Surrogate-model predictions

1. lanthanum stannate (100)/CZTS(100): ML-r2SCAN+rVV10 work of separation 1.12 J/m²
2. cubic cadmium selenide (100)/silicon disulfide (010): ML-r2SCAN+rVV10 work of separation 0.18 J/m²